Estimates, from a fitted model

For each compound: ML-estimated compression modulus [GPa]; ML-estimated atomic volume [Å³ per atom]; ML-estimated tensile modulus [GPa]
SeF6 6.9 14.77 10.6
Li12MnZn2Te2O14 100 9.39 140
Ca0.48Mg2.52S4 58 20.1 81
DyTiP3O11 76 13.08 122
Nd0.99Ce0.01 32 34.2 40.3
GdCu3Al8Au 110 16.06 156
EuPd3B0.4656Si0.0144 130 16.42 111
LiAl2Ag3O6 130 11.28 133